Estimates, from a fitted model

Columns: ML-estimated elastic stiffness constant C11 [gigapascals]; ML-estimated volume modulus [GPa]
InAsSe4: 33.5, 21.1
Sr2Tl2Sn2S7: 51, 29.0
Ho2Zr2O7: 316, 169
CrS3: 115, 48.6
Fe2ZnSe4: 58, 47.6
NaEuF4: 112, 66
Cu0.9977Ir0.0023: 170, 140
AgPt0.75Au0.25: 248, 172